Machine-learning estimates, not calculations

Task: estimate the estimated r2SCAN+rVV10 result for VN(100) grown on InP(110) (remark: this method failed a lab check: work of separation).
Answer: work of separation 0.85 J/m²

Q: What does estimated r2SCAN+rVV10 give for ScGe(111) grown on HoTl(100)?
A: The work of separation is 2.28 J/m².